- lithium silver oxide (Li7Ag5O12) (C2, No. 5): ML-r²SCAN+U hole mass 4.8 m_0
- BaTiO2(O2) (P4bm, No. 100), temperature: 300: ML-r²SCAN r2SCAN-BTE orientationally averaged lattice thermal conductivity at 300 K in the isotopically pure limit 2.08 W/(m K)
- hexagonal La(0001)/rhombohedral Al2O3(0001) interface, fit 2: ML-r²SCAN+rVV10 (remark: this method failed a lab check) interface separation energy 1.92 J m-2
- BaRh3 (P6/mmm), (10-10) surface: ML-r²SCAN surface energy γ 1.10 J m-2
- NaFeNb2O6F2 (P21/c): ML-r²SCAN+U compression modulus 112 GPa
- Ca-Ga-In compound CaGaIn (P4/nmm, No. 129), (001) facet: ML-r²SCAN surface energy γ 0.54 J m-2
- amorphous O63Sb37 (mass density 2.551 g cm⁻³): ML-r²SCAN+rVV10 (remark: a learned potential made the glass) ΔE_f -1.16 eV per atom
- amorphous Ge28Se56Te16: ML-r²SCAN+rVV10 (remark: a learned potential made the glass) gravimetric density 4.42 g/cc
- SrC2O5 (Pna2_1, No. 33): ML-HSE06 (remark: without LO-TO splitting) maximum zone-center phonon frequency (no LO-TO splitting) 1761 cm⁻¹
- a-V0.5Sc0.5O1.22N0.52 deposited on 4H-SiC: ML-r²SCAN with hybrid band edges (remark: a learned potential made the glass; this method failed a lab check) electron barrier height -0.64 eV
- Sr2SnO2S2 (P-1, No. 2): ML-r²SCAN (remark: without LO-TO splitting) maximum zone-center phonon frequency (no LO-TO splitting) 621 cm⁻¹
- indium gallium phosphide (InGa3P4) (I-42m, No. 121), In on the Ga site (In_{Ga}), in the growth that favours it most: ML-r²SCAN with HSE06 band edges (remark: further charges may be stable) defect formation energy with E_F halfway between the VBM and CBM 0.05 eV
- Ta2N(0001) on a MoSe2(0001) substrate: ML-r²SCAN+rVV10 with HSE06 band edges (remark: this method failed a lab check) Schottky barrier to the conduction band 0.60 eV
- Pd (Fm-3m, No. 225), Rh at infinite dilution: ML-r²SCAN enthalpy of solution from the pure element 0.22 eV
- palladium strontium germanide (Pd7SrGe2) (I4/mmm, No. 139): ML-r²SCAN compression modulus 125 GPa
- Hf-Ta-Ti-Al compound HfTa2Ti3Al2 (P-6m2, No. 187), (10-10) facet: ML-r²SCAN electron work function 4.01 eV
- amorphous As39Ge13S38Se10: ML-HSE06 (remark: a learned potential made the glass) estimated band gap E_g excluding band-tail states 2.36 eV
- C2H9B7Sb2 (Pna21): ML-r²SCAN+rVV10 compression modulus 12.2 GPa
- strontium yttrium gold fluoride (Sr4Y3Au2F22) (P1, No. 1): ML-r²SCAN electron effective mass 18.3 m_0
- Ag3SbS4(010) (Pmn2_1, No. 31): ML-r²SCAN ionisation energy 5.73 eV
- Pd-Co-In compound Pd2CoIn (I4/mmm, No. 139), (001) facet: ML-r²SCAN surface energy γ 1.63 J m-2
- silver beryllium tin selenide (Ag2BeSnSe4) (I-4, No. 82), Sn-site Mo (Mo_{Sn}), in the growth that favours it most: ML-r²SCAN+rVV10 with HSE06 band edges (remark: further charges may be stable) defect formation energy with E_F halfway between the VBM and CBM 1.47 eV
- Hf-Ti-Zn-In compound HfTiZnIn (P4mm, No. 99): ML-r²SCAN shear modulus μ 57 GPa
- zinc iridium selenide (Zn2Ir14Se9) (I4/m, No. 87): ML-PBEsol formation energy from the elements -0.06 eV per atom
- ZrO2(210) (polar orthorhombic hafnia type) with a Ti(0001) overlayer: ML-r²SCAN+rVV10 (remark: this method failed a lab check) work of interfacial separation per unit area 2.42 J m-2
- CuGe2As2 (I4_1/amd, No. 141): ML-r²SCAN shear modulus μ 30.4 GPa
- LaY3Mg8Ge8 (Cmme): ML-r²SCAN formation energy from the elements -0.59 eV per atom
- SrWO4(101)/KAgO(101) interface: ML-r²SCAN+rVV10 (remark: this method failed a lab check) interface separation energy 0.81 J m-2
- amorphous Si0.38Mg0.31Y0.19Al0.12O0.72N0.543: ML-r²SCAN (remark: a learned potential made the glass) dielectric constant κ (static) 11.4
- iridium tin silicide (Ir2SnSi2) (I4/mmm, No. 139): ML-r²SCAN bulk resistivity at room temperature 18.1 μΩ cm
- hafnium zirconium sulfide (Hf21Zr3S32) (Cmcm, No. 63): ML-r²SCAN average linear thermal expansivity at T = 300 K 8.7 ppm/°C
- Ga0.125In0.875As–Ga0.1875Al0.8125As heterointerface, coherently strained to (001)-oriented In0.625Al0.375As: ML-HSE06+SOC (remark: this method failed a lab check) valence band offset E_v(In0.875Ga0.125As) − E_v(Al0.8125Ga0.1875As) 0.32 eV